Learned estimates of DFT results for possibly hypothetical materials

- Ir impurity in Pt at T = 550 K: ML-DFT-r2SCAN free energy of segregation to grain boundaries 0.04 eV